Estimates for ideal, clean interfaces

[estimated r2SCAN+rVV10] KF (100) with an Y3Ge5 (001) overlayer (remark: this method failed a lab check: work of separation): ideal work of separation (W_sep) = 0.24 J/m^2
[estimated r2SCAN+rVV10] Fm-3m PmPo(100) on P6/mmm YCu5(0001): ideal work of separation (W_sep) = 1.86 J/m^2
[estimated r2SCAN+rVV10] V2C (010) with a bcc W (110) overlayer: ideal work of separation (W_sep) = 5.23 J/m^2
[estimated r2SCAN+rVV10] BaTe2 (101) with a MoB (001) overlayer (remark: this method failed a lab check: work of separation): ideal work of separation (W_sep) = 1.53 J/m^2
[estimated r2SCAN+rVV10] SiS2 (100) with a NaHoS2 (10-14) overlayer: ideal work of separation (W_sep) = 0.17 J/m^2
[estimated r2SCAN+rVV10] Bi2GeO5 (110) with a Rh (100) overlayer (remark: this method failed a lab check: work of separation): ideal work of separation (W_sep) = 1.67 J/m^2
[estimated r2SCAN+rVV10] P63/mmc Ti(10-10) on F-43m GaSb(110) (remark: this method failed a lab check: work of separation): ideal work of separation (W_sep) = 2.83 J/m^2
[estimated r2SCAN+rVV10] Fd-3m YRh2(110) on Fm-3m Ag(100): ideal work of separation (W_sep) = 2.47 J/m^2
[estimated r2SCAN+rVV10] BaPdS2 (110) with a CuInSe2 (101) overlayer: ideal work of separation (W_sep) = 0.53 J/m^2
[estimated r2SCAN+rVV10] Ag (100) with a Ni2Ge (100) overlayer: ideal work of separation (W_sep) = 2.1 J/m^2
[estimated r2SCAN+rVV10] NbAs (103) with a bcc W (100) overlayer: ideal work of separation (W_sep) = 3.94 J/m^2
[estimated r2SCAN+rVV10] Sb (0001)/LiTaO3 (11−20) interface (remark: this method failed a lab check: a work of adhesion's change between two substrates): separation work = 0.34 J/m^2
[estimated r2SCAN+rVV10] Pnma Pt2Ge3(001) on Fm-3m Ac(110): ideal work of separation (W_sep) = 2.44 J/m^2
[estimated r2SCAN+rVV10] NiS (11-20) with a Ru (0001) overlayer: ideal work of separation (W_sep) = 2.92 J/m^2
[estimated r2SCAN+rVV10] TaON (11-1) with an YPtSb (100) overlayer: ideal work of separation (W_sep) = 1.29 J/m^2
[estimated r2SCAN+rVV10] MnBi (10-10) with a hexagonal Co (0001) overlayer: ideal work of separation (W_sep) = 2.38 J/m^2
[estimated r2SCAN+rVV10] SrO2 (001) with a VP (10-10) overlayer (remark: this method failed a lab check: work of separation): ideal work of separation (W_sep) = 0.72 J/m^2
[estimated r2SCAN+rVV10] Bi2O2S (021) with a Nd2O2Se (0001) overlayer: ideal work of separation (W_sep) = 0.79 J/m^2
[estimated r2SCAN+rVV10] RbHoO2 (0001) with an Ag3Sn (001) overlayer (remark: this method failed a lab check: work of separation): ideal work of separation (W_sep) = 0.4 J/m^2
[estimated r2SCAN+rVV10] R-3m GeSb2Te4(0001) on F-43m AlSb(111)B: ideal work of separation (W_sep) = 0.48 J/m^2
[estimated r2SCAN+rVV10] P4/mbm Mo3B2(110) on R-3m RbTbSe2(10-14) (remark: this method failed a lab check: work of separation): ideal work of separation (W_sep) = 1.53 J/m^2
[estimated r2SCAN+rVV10] rhombohedral Al2O3 (01-12) with an InVO4 (011) overlayer: ideal work of separation (W_sep) = 1.11 J/m^2
[estimated r2SCAN+rVV10] Pm-3m TbHg(110) on P63/mmc MgMoN2(10-10) (remark: this method failed a lab check: work of separation): ideal work of separation (W_sep) = 2.06 J/m^2
[estimated r2SCAN+rVV10] BP (110) with a trigonal GeO2 (10-11) overlayer: ideal work of separation (W_sep) = 1.52 J/m^2